Surrogate-model predictions

Task: estimate the ML-estimated r²SCAN+rVV10 result for a film of hexagonal PtSb(10-11) on cubic KTaO$_{3}$(110) (remark: this method failed a lab check: work of separation).
Answer: interface separation energy 0.74 J/m^2

Q: What does ML-estimated r²SCAN+rVV10 give for a film of cubic CsPbF$_{3}$(100) on trigonal AlAsO$_{4}$(10-12)?
A: The interface separation energy is 1.2 J/m^2.